Surrogate-model predictions for materials that may not exist (not calculations).

Formula, Symmetry, Method, Remark, Estimated E_g [eV]
Hf₂Ti₄Ga₃C₃, C2/c, ML-DFT-r2SCAN, -, 0.0
ZrHg7As16, C2, ML-r2SCAN+rVV10, -, 0.0
Dy₂Cu₁₂Ga₅, R3̄m, ML-DFT-r2SCAN, 4f levels left out, 0.0
In₄Sn₂Rh₃Au₃, Pm, ML-DFT-r2SCAN, -, 0.0
Tb₂OsSi₆, Pbam, ML-DFT-r2SCAN, 4f levels left out, 0.0
AgGe₂AuIBr₇, C2/m, ML-optB86b-vdW, -, 1.0
Ca₂NiIr₂, Immm, ML-DFT-r2SCAN, -, 0.0
LaMgPt₂Al₂, P3̄m1, ML-DFT-r2SCAN, -, 0.0
NaCo₂Al₃, Cmcm, ML-DFT-r2SCAN, -, 0.0
La₄N₂Se₃, C2/c, ML-r2SCAN+rVV10, -, 1.8
PtInGe, Cmce, ML-DFT-r2SCAN, -, 0.0
LuLaTe2, R-3m, ML-DFT-r2SCAN, -, 0.0
Tl2SiO5, C2/c, ML-DFT-r2SCAN, -, 0.8
Mg₂Co₃Si, P6₃/mmc, ML-DFT-r2SCAN, -, 0.0
Y2CaSn5, Cmcm, ML-DFT-r2SCAN, -, 0.0
Mn₈Hg₃GeS₁₂, P1, ML-r2SCANh, -, 1.4
Sc₃CoSb₂, Pnma, ML-DFT-r2SCAN, -, 0.0
Y2CdSe4, C2/m, ML-r2SCAN+rVV10, -, 1.7
Na2PdH4, P4/mmm, ML-DFT-r2SCAN, -, 2.0
NbFePt, Cmcm, ML-DFT-r2SCAN, -, 0.0
Ac₆Ti₃O₁₀(O₂)₂, C2/c, ML-r2SCAN+rVV10, -, 0.4
SrLuAg₂Au, I4/mmm, ML-DFT-r2SCAN, -, 0.0
Sc₄C₂Mn, R3̄m, ML-DFT-r2SCAN, -, 0.0
Ba6Sr2Ga4Au5, P1, ML-DFT-r2SCAN, -, 0.0